Values estimated by a neural network for possibly hypothetical materials:

compound, method, remark, EF − Ev at the interface [eV]
TaSb₂(20-1) (C2/m)/ZnGa₂O₄(100) (Fd-3m) stack, ML-r²SCAN+rVV10 with HSE06 band edges, this method failed a lab check, 3.96
MnPt(101) (P4/mmm)/In₆WO₁₂(0001) (R-3) stack, ML-r²SCAN+rVV10 with HSE06 band edges, this method failed a lab check, 3.35
Sr₂Nb₅O₉(001) (P4/mmm)/ZrO₂(111) (Fm-3m) stack, ML-r²SCAN+rVV10 with HSE06 band edges, this method failed a lab check, 4.64
VTc(110) (Pm-3m)/ZnAs₂(100) (P2₁/c) stack, ML-r²SCAN+rVV10 with HSE06 band edges, this method failed a lab check, 0.41
ScGe(001) (Cmcm)/ZnSiN₂(100) (Pna2₁) stack, ML-r²SCAN+rVV10 with HSE06 band edges, this method failed a lab check, 2.63
Ni₂Si(101) (Pnma)/K₃As(0001) (P6₃/mmc) stack, ML-r²SCAN+rVV10 with HSE06 band edges, this method failed a lab check, 0.74
Ni₃S₂(10-11) (R32)/LaGaO₃(100) (Pnma) stack, ML-r²SCAN+rVV10 with HSE06 band edges, this method failed a lab check, 3.37
Pm-3m RuAl(110) on R-3m Al4C3(0001), ML-r²SCAN+rVV10 with HSE06 band edges, this method failed a lab check, 1.24
Pd₄Se(001) (P-42₁c)/MgPdF₆(21-3-2) (R-3) stack, ML-r²SCAN+rVV10 with HSE06 band edges, this method failed a lab check, 3.59
ZrAl₃(001) (I4/mmm)/CaPtF₆(01-12) (R-3) stack, ML-r²SCAN+rVV10 with HSE06 band edges, this method failed a lab check, 3.55
PdTe₂(0001) (P-3m1)/TlAlF₄(001) (P4/mmm) stack, ML-r²SCAN+rVV10 with HSE06 band edges, this method failed a lab check, 2.31
Ta₂Se₃(10-1) (P2₁/m)/Sm₂O₂S(0001) (P-3m1) stack, ML-r²SCAN+rVV10 with HSE06 band edges, this method failed a lab check; 4f levels left out, 2.34